Crystal & Symmetry & Theory & Result \\
\hline
Sc2Ta4C3P3 & C2/c & ML-r2SCAN & Debye temperature θD 533 K \\
Ag7MoSn2YZn5 & #194 & ML-r2SCAN & resistivity scaling figure of merit ρλ for the best axis 17.6 ×10⁻¹⁶ Ω m² \\
Ba2Ag4Mo3Sb & P-4m2 & ML-r2SCAN & E-modulus 64 GPa \\
As2Ba2Sr2Te & #139 & ML-r2SCAN and r2SCAN+rVV10 & high-frequency polarizability α∞ 43.0 Å³ per formula unit \\
LaMnO6SrV & #7 & ML-r2SCAN+U & maximum on-site magnetic moment 4.1 μB \\
Ge3InTb4 & #47 & ML-r2SCAN & Q_LSP (−ε′/ε″) at 633 nm 0.02 \\
FeNi3Ga & P-1 & ML-r2SCAN & cohesion energy 4.48 eV per atom \\
C15H14PBrO & #4 & ML-r2SCAN+rVV10 shifted to the HSE06 gap & predicted absorption onset energy minus bandgap 0.046 eV \\